Surrogate-model predictions

ML-predicted r2SCAN+rVV10 predicts that orthorhombic YGe(010)/cubic MgPd(110) has a W_sep of 2.1 J/m^2. ML-predicted r2SCAN+rVV10 gives Pmmn Cu3Al(001) on I-42d AgAlS2(110) (remark: this method failed a lab check: work of separation) a W_sep of 1.4 J/m^2. ML-predicted r2SCAN+rVV10 gives F-43m GaN(100) on P42/mnm MgTa2O6(100) a W_sep of 3.3 J/m^2. ML-predicted r2SCAN+rVV10 gives fluorite-type PtIn2(111)/orthorhombic Nb3B4(001) a W_sep of 2.7 J/m^2. ML-predicted r2SCAN+rVV10 gives antifluorite Li2O(111)/trigonal SrMg2Sb2(0001) a W_sep of 0.7 J/m^2. ML-predicted r2SCAN+rVV10 predicts that cubic TiC(100)/tetragonal V8N(110) has a W_sep of 4.1 J/m^2. ML-predicted r2SCAN+rVV10 gives trigonal ZrSe2(0001)/monoclinic LuTaO4(010) a W_sep of 0.3 J/m^2. ML-predicted r2SCAN+rVV10 gives Pm-3m YZn(100) on Pm-3n Mo3Si(110) a W_sep of 3.9 J/m^2. ML-predicted r2SCAN+rVV10 predicts that Pm-3m HfRu(100) on P3221 SiO2(01-11) (remark: this method failed a lab check: work of separation) has a W_sep of 2.9 J/m^2. ML-predicted r2SCAN+rVV10 gives K(110) on Al-ended Ti3AlC2(0001) (312 MAX structure) (remark: this method has passed no lab check, and failed one on pairs that react) a W_sep of 0.8 J/m^2. ML-predicted r2SCAN+rVV10 predicts that WC-type ZrTe(10-10)/perovskite YScO3(100) (remark: this method failed a lab check: work of separation) has a W_sep of 0.4 J/m^2. ML-predicted r2SCAN+rVV10 gives cubic RuAl(110)/cubic YSb(100) a W_sep of 2.3 J/m^2. ML-predicted r2SCAN+rVV10 gives orthorhombic V3B4(001)/tetragonal WB(112) a W_sep of 5.5 J/m^2. ML-predicted r2SCAN+rVV10 gives trigonal SrZn2As2(10-11)/trigonal MgI2(01-11) a W_sep of 0.5 J/m^2. ML-predicted r2SCAN+rVV10 gives B2 HoMg(100)/rhombohedral LaAlO3(01-12) (remark: this method failed a lab check: work of separation) a W_sep of 2.2 J/m^2. ML-predicted r2SCAN+rVV10 predicts that B2 TiRe(111)/hexagonal Tb(0001) has a W_sep of 4.1 J/m^2.